ML-r2SCAN+rVV10 with HSE06 band edges gives a MgSiN2(120) [Pna21]/NbFeP(100) [F-43m] junction a valence band offset of MgSiN2 with respect to NbFeP of -1.85 eV.